{"compound": "Ag1 Ba5 F12", "space_group": "P-1, no. 2", "method": "ML-r2SCAN", "hole effective mass [m0]": 17.3}
{"compound": "C15H19NO2S", "space_group": "P-1, no. 2", "method": "ML-r2SCAN+rVV10", "hole effective mass [m0]": 11.2}
{"compound": "Ba3 P1 Sb1", "space_group": "Pnma, no. 62", "method": "ML-r2SCAN+rVV10", "hole effective mass [m0]": 1.61}
{"compound": "C16H15N3O6", "space_group": "P-1, no. 2", "method": "ML-r2SCAN+rVV10", "hole effective mass [m0]": 10.5}
{"compound": "Cl4 Eu1 Fr2", "space_group": "I4/mmm, no. 139", "method": "ML-r2SCAN+rVV10", "hole effective mass [m0]": 21.8}
{"compound": "Cl1 N1 O3", "space_group": "P2_12_12_1, no. 19", "method": "ML-r2SCAN+rVV10", "hole effective mass [m0]": 5.5}
{"compound": "Sr2B5O9(OH)·H2O", "space_group": "P1", "method": "ML-r2SCAN", "hole effective mass [m0]": 8.7}
{"compound": "Al1 Li1 S4 Sn1", "space_group": "I-4, no. 82", "method": "ML-r2SCAN", "hole effective mass [m0]": 2.02}
{"compound": "Br4 K1 Sc1", "space_group": "C2/c, no. 15", "method": "ML-r2SCAN+rVV10", "hole effective mass [m0]": 2.63}
{"compound": "Cl6 Cs1 Ge1 Rb1", "space_group": "P312, no. 149", "method": "ML-r2SCAN+rVV10", "hole effective mass [m0]": 16.0}
{"compound": "C4H12Cl2O13Si6", "space_group": "C2/c, no. 15", "method": "ML-r2SCAN+rVV10", "hole effective mass [m0]": 18.3}
{"compound": "Br1 Ge10 H7 N2 O2", "space_group": "P-1, no. 2", "method": "ML-r2SCAN+rVV10", "hole effective mass [m0]": 1.40}
{"compound": "O3 Zn2", "space_group": "Fdd2, no. 43", "method": "ML-r2SCAN", "hole effective mass [m0]": 3.3}
{"compound": "Sr2MoO5", "space_group": "P4/mmm", "method": "ML-r2SCAN", "hole effective mass [m0]": 1.81}
{"compound": "Ca3Y2Mg6Bi4O18", "space_group": "I4/mmm", "method": "ML-r2SCAN, averaged at 300 K, over all directions", "average effective mass of holes [m0]": 0.69}
{"compound": "MgZnTe2", "space_group": "I-42d", "method": "ML-r2SCAN+rVV10", "hole effective mass [m0]": 0.71}
{"compound": "CoPb(PO4)2", "space_group": "P21/m", "method": "ML-r2SCAN+U", "hole effective mass [m0]": 3.4}
{"compound": "In2 N4 Sr3", "space_group": "C2/m, no. 12", "method": "ML-r2SCAN", "hole effective mass [m0]": 1.04}
{"compound": "ordered K1.5Na0.5OsCl2F4", "space_group": "Fmmm, no. 69", "method": "ML-r2SCAN+rVV10", "hole effective mass [m0]": 6.4}
{"compound": "RbZnF4·H2O", "space_group": "C2/c, no. 15", "method": "ML-r2SCAN+U", "hole effective mass [m0]": 11.4}
{"compound": "Ba1 Ge1 Li2 S4", "space_group": "I222, no. 23", "method": "ML-r2SCAN", "hole effective mass [m0]": 1.08}
{"compound": "Ba3 O22 Si2 Ta3 Y6", "space_group": "P-1, no. 2", "method": "ML-r2SCAN", "hole effective mass [m0]": 6.2}
{"compound": "Cs2 I5 Mn1", "space_group": "Pbcn, no. 60", "method": "ML-r2SCAN+U+rVV10", "hole effective mass [m0]": 1.30}
{"compound": "Br1 F1 Ti1", "space_group": "Pmn2_1, no. 31", "method": "ML-r2SCAN+U+rVV10", "hole effective mass [m0]": 12.7}
{"compound": "ordered K0.5Na0.5MgFeF6", "space_group": "P321, no. 150", "method": "ML-r2SCAN+U", "hole effective mass [m0]": 36}
{"compound": "Cs2ZrO3", "space_group": "Cmce", "method": "ML-r2SCAN", "hole effective mass [m0]": 6.1}
{"compound": "Be1 K1 Lu1 Se3", "space_group": "Cmcm, no. 63", "method": "ML-r2SCAN+rVV10", "hole effective mass [m0]": 0.61}
{"compound": "Ba1 O17 P2 S4", "space_group": "I4/m, no. 87", "method": "ML-r2SCAN", "hole effective mass [m0]": 10.3}
{"compound": "C14H15N3O3", "space_group": "P-1, no. 2", "method": "ML-r2SCAN+rVV10", "hole effective mass [m0]": 9.3}
{"compound": "Cu2 S2 Sr1", "space_group": "P2_1, no. 4", "method": "ML-r2SCAN", "hole effective mass [m0]": 1.25}
{"compound": "Bi6 Nb3 O18 Y1", "space_group": "P3_1, no. 144", "method": "ML-r2SCAN", "hole effective mass [m0]": 6.5}
{"compound": "Sb2H13C15N2O4F9", "space_group": "I-4m2, no. 119", "method": "ML-r2SCAN+rVV10", "hole effective mass [m0]": 6.2}